Wherever a method is named below, the value is a machine-learned estimate of what it would give, not a calculation or measurement. Some random noise has been added.

For an extra Cl atom between lattice sites in the interfacial region of PtGe2/Ge(001) (remark: an idealized interface), the ML-predicted r2SCAN bulk-to-interface segregation energy is -1.5 eV.
The ML-predicted r2SCAN result for the interfacial dopant segregation energy of the Cl_i defect at the junction of amorphous SnO2 and Si(001) (remark: an idealized interface; a learned potential made the glass) is about -3.28 eV.
Property: defect binding energy (pair and separate parts all uncharged, positive means bound); system: SiGe containing the C_i defect and interstitial Au as nearest neighbours; ML-predicted HSE06 value: 1.33 eV.
ML-predicted HSE06 puts the association energy (energy released on pairing, with all species neutral) for a defect pair in zinc-blende ZnTe with the P_Te substitutional defect next to H occupying one Te site at 0.67 eV.
System: BaSi on Si(001) with substitutional Te at the interface (remark: an idealized interface); functional: ML-predicted r2SCAN; interfacial segregation energy: -3.70 eV.
Our ML-predicted HSE06 estimate of the neutral complex binding energy for P occupying one O site immediately neighbouring Pt at an interstitial site in bixbyite Y2O3 is about 5.3 eV.
The ML-predicted r2SCAN value of the relaxed interfacial work of separation for a film of Ag(001) on β-gallia-type Ga2O3(100) with a sheet density of 2.8e14 O atoms per cm² at the interface (remark: not checked against measurements) is 0.5 J/m2.
For an interstitial Cu atom at the interface of Ge(110) with an overlayer of Mo3Si (A15) (remark: an idealized interface), ML-predicted r2SCAN gives the segregation energy per atom (most stable interface position minus a position inside the semiconductor) as about -1.3 eV.
What does ML-predicted r2SCAN give for the interfacial segregation energy (energy at the preferred interface site, taking the semiconductor interior as zero) of interstitial N where Er meets Si(110) (remark: an idealized interface)? -1.9 eV.
For Bi(0001) on rock salt-type VC(001) with 3.9 H atoms per square nanometre trapped beneath the film (remark: this method has passed no lab check, and failed one on pairs that react), ML-predicted r2SCAN+rVV10 gives the relaxed separation work (lower of the values for leaving the impurity on the film or on the substrate) as 0.3 J/m².
